Machine-learning estimates, not calculations

With ML-predicted r²SCAN+rVV10, we obtain for a TiO₂(101) (I4₁/amd)/cubic GeTe(110) junction a work of separation W_sep of 0.4 J m-2.
With ML-predicted r²SCAN+rVV10, we obtain for a rhombohedral Y₂C(0001)/orthorhombic Ni₂Ge(001) junction a work of separation W_sep of 3.5 J m-2.
With ML-predicted r²SCAN+rVV10, we obtain for a hexagonal Hf(10-10)/hexagonal TaB₂(0001) junction a work of separation W_sep of 6.9 J m-2.
Calculations on a bcc Na(100)/hexagonal Mg(10-10) junction with ML-predicted r²SCAN+rVV10 yield a work of separation W_sep of 0.7 J m-2.
With ML-predicted r²SCAN+rVV10, we obtain for a hexagonal BaAgSb(10-10)/cubic Ca₃SnO(110) junction a work of separation W_sep of 0.8 J m-2.
With ML-predicted r²SCAN+rVV10, we obtain for P42/mnm IrO2(110) on Pm-3m MgAu(100) a work of separation W_sep of 4.1 J m-2.
Calculations on P63/mmc Zn(0001) on Pnma GeSe(001) with ML-predicted r²SCAN+rVV10 (remark: this method failed a lab check: work of separation) yield a work of separation W_sep of 0.5 J m-2.
Calculations on an orthorhombic ZrGe₂(010)/c-BN(110) junction with ML-predicted r²SCAN+rVV10 (remark: this method failed a lab check: work of separation) yield a work of separation W_sep of 1.9 J m-2.
With ML-predicted r²SCAN+rVV10, we obtain for a β-YSF(0001)/rhombohedral RbLuSe₂(0001) junction a work of separation W_sep of 1 J m-2.
Calculations on a cubic CoSi(111)/cubic RbCaF₃(100) junction with ML-predicted r²SCAN+rVV10 (remark: this method failed a lab check: work of separation) yield a work of separation W_sep of 0.9 J m-2.
Calculations on a cubic TiIr₃(100)/bcc Li(100) junction with ML-predicted r²SCAN+rVV10 yield a work of separation W_sep of 3.5 J m-2.
Calculations on P-6m2 TaN(10-10) on P21/m HfSe3(001) with ML-predicted r²SCAN+rVV10 (remark: this method failed a lab check: work of separation) yield a work of separation W_sep of 0.3 J m-2.
With ML-predicted r²SCAN+rVV10, we obtain for a cubic FeNi₃(100)/cubic TaC(100) junction a work of separation W_sep of 3.3 J m-2.
With ML-predicted r²SCAN+rVV10, we obtain for a cubic ZrIr₃(100)/C49 ZrSi₂(010) junction a work of separation W_sep of 5.8 J m-2.
With ML-predicted r²SCAN+rVV10, we obtain for a hexagonal WS₂(0001)/fluorite-type HgF₂(110) junction a work of separation W_sep of 0.4 J m-2.
Calculations on a TiSi₂(111) (Fddd)/cubic CrN(100) junction with ML-predicted r²SCAN+rVV10 (remark: this method failed a lab check: work of separation) yield a work of separation W_sep of 1.4 J m-2.
Calculations on a tetragonal LaOF(101)/rhombohedral RbLuSe₂(0001) junction with ML-predicted r²SCAN+rVV10 yield a work of separation W_sep of 0.2 J m-2.
Calculations on I4/mmm In(001) on P41212 TeO2(101) with ML-predicted r²SCAN+rVV10 (remark: this method failed a lab check: work of separation) yield a work of separation W_sep of 0.7 J m-2.
With ML-predicted r²SCAN+rVV10, we obtain for a trigonal PtSe₂(0001)/antiperovskite Na₃OCl(100) junction (remark: this method failed a lab check: work of separation) a work of separation W_sep of 0.5 J m-2.
Calculations on a rhombohedral HgIn(01-12)/Chevrel-phase Mo₃Te₄(10-11) junction with ML-predicted r²SCAN+rVV10 yield a work of separation W_sep of 0.9 J m-2.
With ML-predicted r²SCAN+rVV10, we obtain for Fm-3m Cu(111) on Cmcm YGe(111) a work of separation W_sep of 2.3 J m-2.
Calculations on P-6m2 MoP(10-10) on P63/mmc Ti(10-10) with ML-predicted r²SCAN+rVV10 yield a work of separation W_sep of 4.7 J m-2.
With ML-predicted r²SCAN+rVV10, we obtain for P63/mmc LiO(10-12) on P4/nmm PbClF(001) a work of separation W_sep of 0.8 J m-2.
With ML-predicted r²SCAN+rVV10, we obtain for Im-3m W(111) on P63/mmc Be(0001) a work of separation W_sep of 4.2 J m-2.
Calculations on a tetragonal Fe₂B(101)/rhombohedral TlBiS₂(01-12) junction with ML-predicted r²SCAN+rVV10 (remark: this method failed a lab check: work of separation) yield a work of separation W_sep of 1.5 J m-2.
With ML-predicted r²SCAN+rVV10, we obtain for Fm-3m Cu(111) on Cmc21 Ag5SbS4(010) (remark: this method failed a lab check: work of separation) a work of separation W_sep of 1.5 J m-2.
Calculations on an orthorhombic Ir₃Si₄(100)/orthorhombic PtGe(001) junction with ML-predicted r²SCAN+rVV10 yield a work of separation W_sep of 3.5 J m-2.
Calculations on a cubic Nb₃Sn(100)/tetragonal TiGa₃(001) junction with ML-predicted r²SCAN+rVV10 yield a work of separation W_sep of 3.4 J m-2.
With ML-predicted r²SCAN+rVV10, we obtain for a WC-type ZrTe(10-11)/β-CdUO₄(010) junction (remark: this method failed a lab check: work of separation) a work of separation W_sep of 2.4 J m-2.
With ML-predicted r²SCAN+rVV10, we obtain for a hexagonal PdTe(0001)/trigonal PtS₂(0001) junction (remark: this method failed a lab check: work of separation) a work of separation W_sep of 0.9 J m-2.
Calculations on a CsCl-type HoHg(100)/vacancy-ordered double perovskite Cs₂ZrCl₆(100) junction with ML-predicted r²SCAN+rVV10 (remark: this method failed a lab check: work of separation) yield a work of separation W_sep of 0.4 J m-2.
With ML-predicted r²SCAN+rVV10, we obtain for a pyrite-type PdAs₂(111)/cubic NiAl(110) junction a work of separation W_sep of 2.2 J m-2.